Estimates, from a fitted model

# ML-estimated energy gap [eV]; ML-estimated fusion temperature [kelvin]; ML-estimated highest phonon frequency ω_max [cm⁻¹]; ML-estimated elastic modulus E [GPa]; ML-estimated shear modulus [gigapascals]
Ce2Te3F6 is 2.3 1149 401 57 22.2
Ga2ZrGeS6 is 2.1 1202 420 53 21.1
Ba3CdV2O9 is 3.2 1745 880 105 40.6
K2Mn0.9Al0.1F6 is 3.6 850 645 28.7 11.6
Zn6S4.3Cl2O0.7 is 3.0 1267 527 61 23.0
GaAs4S8 is 2.2 694 438 29.2 12.0
Ta4Co2PdSe12 is 0.39 1432 284 60 23.3
Cd0.96Zn0.04GeP2 is 1.8 1071 387 97 37.4
Cs3Nb9(IrO8)4 is 2.0 1559 920 119 45.1
EuZrS0.9O2.1 is 2.0 2191 547 161 64
Co0.5Zn0.5Ta2O6 is 3.1 1861 887 208 78
Cu2LiIO6 is 2.3 1077 773 101 38.8
K2MgSiGe3Se10 is 2.3 878 442 31.3 12.0
NaSbAs2WS8 is 1.8 801 461 31.3 12.8
Bi0.73Dy0.27VO4 is 2.6 1346 916 95 37.3
CsHgPS4 is 3.1 856 582 24.3 9.4